Surrogate-model predictions.

Formula & Space group & Case & Method & Remark & Result \\
\hline
C2/m As2Te3(100)/Pnma SrCaSi(100) interface & - & - & ML-r2SCAN+rVV10 with HSE06 band edges & - & valence band step from the substrate to the film -0.32 eV \\
P6_3/mmc Ti(10-11)/I-42m Cu2CdGeTe4(001) & - & - & ML-r2SCAN+rVV10 with HSE06 band edges & this method failed a lab check & barrier height Φ_Bn 0.39 eV \\
Fm-3m NbC(100)/P-3m1 ZrSe2(0001) interface, fit 2 & - & - & ML-r2SCAN+rVV10 & this method failed a lab check & ideal work of separation 0.81 J/m2 \\
As3Sn & I-43m & (211) surface & an ML model of the study of adsorption in HSE06 (starting from r2SCAN's structures) & - & N adsorption energy (HSE06) 1.16 eV \\
KCd4Sb4P3 & P4332 & - & ML-r2SCAN+rVV10 & - & bulk modulus K 41.8 GPa \\
YAl3C3 & P6_3/mmc, No. 194 & Al-site Mn & ML-HSE & further charges may be stable & (+1/0) charge transition level above the VBM 0.17 eV \\
P-3m1 CaO2H2(0001) on Fm-3m PbTe(110) & - & - & ML-r2SCAN+rVV10 with HSE06 band edges & - & valence band step from the substrate to the film -2.05 eV \\
Ag8TiO6 & I4/m & - & ML-r²SCAN & - & effective mass of holes 1.88 m_e \\
Mn3B7O13F boracite & - & - & ML-r2SCAN+U+rVV10 & - & shear modulus 80 GPa \\
ZrNCl monolayer supported on ZrC(100) & - & - & ML-r2SCAN+rVV10 & - & unrelaxed separation energy per unit area 0.52 J/m2 \\
PdAlTe4 & P4/mmm, No. 123 & - & ML-r2SCAN+rVV10 & - & shear modulus 19.8 GPa \\
EuY2Al3Fe2O12 & Ima2 & - & ML-r²SCAN & - & shear modulus 103 GPa \\
a-Si0.91B0.09O1.42N0.36 & - & - & ML-r²SCAN & a learned potential made the glass & low-frequency dielectric constant 4.45 \\
bilayer of CrBr3 & - & - & ML-r2SCAN+rVV10 & this method failed a lab check & W_sep 0.202 J/m2 \\
Mg0.8125Hg0.1875Se–Ge0.5Si0.5 heterointerface (substrate: GaAs(001)) & - & - & ML-HSE06 with spin–orbit coupling & this method failed a lab check & valence band step from the second layer to the first layer -1.40 eV \\
Li6Nb4Si3S3O22 & C2/c, No. 15 & - & ML-r²SCAN & - & shear modulus 44.8 GPa \\